Machine-learning estimates, not calculations

With ML-estimated r2SCAN+rVV10, we obtain for Sc3InN (110) (Pm-3m) on a TaMoN (001) (P4/nmm) substrate a work per unit area to separate the interface into two free surfaces of 1.77 J/m2.
With ML-estimated r2SCAN+rVV10, we obtain for Fm-3m YP(100) on P63/mmc MoSe2(0001) (remark: this method failed a lab check: work of separation) a work per unit area to separate the interface into two free surfaces of 0.46 J/m2.
Calculations on NdSb (100) (Fm-3m) on a Pa (101) (I4/mmm) substrate with ML-estimated r2SCAN+rVV10 yield a work per unit area to separate the interface into two free surfaces of 2 J/m2.
Calculations on Ir (110) (Fm-3m) on a Ru2B3 (10-12) (P6_3/mmc) substrate with ML-estimated r2SCAN+rVV10 yield a work per unit area to separate the interface into two free surfaces of 4.79 J/m2.